Approximate values: calculated results with some random noise added.

The approximate r2SCAN+rVV10 with HSE06 band edges prediction for the CBM of CaSnF6 relative to As2Te3 of CaSnF6 (01-12) [R-3] deposited on As2Te3 (100) [C2/m] is 1.11 eV.
What does approximate r2SCAN+rVV10 with HSE06 band edges give for the CBM of Sr3P4 relative to GeSe of Sr3P4 (010) [Fdd2] deposited on GeSe (100) [Pnma]? about 0.02 eV.
The approximate r2SCAN+rVV10 with HSE06 band edges number for the CBM of WSe2 relative to BaTiO3 of WSe2 (0001) [P63/mmc] deposited on BaTiO3 (100) [P4mm] is 0.14 eV.
Evaluating the CBM of InN relative to InGaP2 for P63mc InN(11-20) on P-4m2 InGaP2(100) [zincblende (110)] with approximate r2SCAN+rVV10 with HSE06 band edges gives -1.3 eV.
[approximate r2SCAN+rVV10 with HSE06 band edges] The CBM of NbO2 relative to InN for NbO2 (100) [I41/a] deposited on InN (10-10) [P63mc] is 1.16 eV.
The approximate r2SCAN+rVV10 with HSE06 band edges data give the CBM of C relative to YOF for Fd-3m C(111) on R-3m YOF(0001) as -1.2 eV.
The approximate r2SCAN+rVV10 with HSE06 band edges value of the CBM of BiPO4 relative to ZnAl2S4 for BiPO4 (0001) [P3121] deposited on ZnAl2S4 (111) [Fd-3m] is 0.4 eV.
The short answer is that the approximate r2SCAN+rVV10 with HSE06 band edges CBM of MgBr2 relative to BaTiSi3O9 for MgBr2 (0001) [P-3m1] deposited on BaTiSi3O9 (0001) [P-6c2] is 0.57 eV.
Entry for CaZrO3 (010) [Pnma] deposited on SrTiN2 (001) [P4/nmm]: approximate r2SCAN+rVV10 with HSE06 band edges CBM of CaZrO3 relative to SrTiN2 = about 2.8 eV.
Note on PbTiO3 (100) [P4mm] deposited on PtF4 (100) [Fdd2]: CBM of PbTiO3 relative to PtF4 with approximate r2SCAN+rVV10 with HSE06 band edges is 0.64 eV.
As for BaTiO3 (010) [Amm2] deposited on BP (110) [F-43m], the CBM of BaTiO3 relative to BP with approximate r2SCAN+rVV10 with HSE06 band edges comes out at -1.3 eV.
In the approximate r2SCAN+rVV10 with HSE06 band edges description of InAs (110) [F-43m] deposited on AlSb (110) [F-43m], the CBM of InAs relative to AlSb is -1.17 eV.
This section concerns KHoS2 (10-14) [R-3m] deposited on CdZnTe2 (112) [P-4m2] [zincblende (110)] (remark: 4f levels left out), whose CBM of KHoS2 relative to CdZnTe2 in approximate r2SCAN+rVV10 with HSE06 band edges is 0.48 eV.
For reference, the approximate r2SCAN+rVV10 with HSE06 band edges CBM of CaTiO3 relative to ZnSnP2 for CaTiO3 (010) [Pnma] deposited on ZnSnP2 (100) [I-42d] is about -0.14 eV.
The approximate r2SCAN+rVV10 with HSE06 band edges result for the CBM of Li2O relative to SrCuAs of Li2O (111) [Fm-3m] deposited on SrCuAs (0001) [P63/mmc] is 2.10 eV.
For CaCl2 (100) [Pnnm] deposited on Ca4As2O (001) [I4/mmm], we find the approximate r2SCAN+rVV10 with HSE06 band edges CBM of CaCl2 relative to Ca4As2O to be 1.18 eV.
